Surrogate-model predictions

## aluminum nitride, Hf$_{Al}$-Sn$_{Al}$ complex
ML-predicted HSE06 hybrid DFT results
binding energy ((Hf$_{Al}$–Sn$_{Al}$)$^{0}$ formed from Hf$_{Al}^{+1}$ + Sn$_{Al}^{-1}$, energy cost of separating the pair): 1.15 eV

## polar orthorhombic hafnium oxide, nitrogen hopping between interstitial positions, 1- charge state
ML-predicted r2SCAN meta-GGA results
migration barrier: 0.87 eV